NbC (100)/1L WSi2N4 junction by ML-r²SCAN+rVV10 → unrelaxed W_sep 0.43 J m⁻²
STe3Zn4 [#160] by ML-r²SCAN → effective mass (holes) 0.48 mₑ